Output of a DFT surrogate for real and hypothetical materials:

ML-r2SCAN run on AuRhPdMg (Pmmm) finished: ε2^inter(1.25 eV) = 25
ML-r2SCAN+rVV10 run on BaGa2Te4 (Pnma) finished: zone-center wavenumber νLO of the highest longitudinal mode = 243 cm^-1
ML-HSE06 run on Ba2ZnSi4Ni3O14 (C2/c) finished: birefringence Δn = 0.03
ML-r2SCAN run on Si4Ge2Ru3Rh (P4mm) finished: lowest plasma frequency ωp = 2.0 eV
ML-r2SCAN run on Rb6Si2O7 (P21/c) finished: estimated direct gap Eg^dir = 3.8 eV
ML-r2SCAN run on Ir2Ni10Ti12Sr3 (P-3m1) finished: P(EF) = 3 %
ML-r2SCAN+U shifted to the HSE06 gap run on CoMoF5 (C2/c) finished: long-wavelength refractive index = 1.57
ML-r2SCAN run on PtSc2B2 (Immm) finished: Drude plasma energy (maximum over directions) = 5.6 eV
ML-r2SCAN run on Ir2WBaSi2 (P-3m1) finished: Fermi-level DOS including spin-orbit effects = 0.55 per eV per atom
ML-r2SCAN + SOC run on ScKBr4 (C2/c) finished: r2SCAN band gap with spin-orbit coupling = 3.4 eV
ML-r2SCAN+rVV10 run on Y5AgSe8 (F-43m) finished: estimated SOC-corrected minimum direct gap = 2.0 eV
ML-r2SCAN+U+rVV10 shifted to the HSE06 gap run on C14H20RuN2O14 (P-1) finished: birefringence at 589 nm = 0.5
ML-r2SCAN+U shifted to the HSE06 gap run on MnGeB2O6 (R-3) finished: long-wavelength refractive index = 1.8
ML-r2SCAN shifted to the HSE06 gap + SOC run on ScTlSiF6 (P3m1) finished: photon energy hν at the 1 per micron onset of direct absorption = 4.7 eV
ML-r2SCAN run on Ca12Zn6Al (Im-3) finished: average interband dielectric loss factor ε″ over the 800–2500 nm band = 38
ML-r2SCAN run on V4NbPa3ThSi3O28 (P1) finished: E = 73 GPa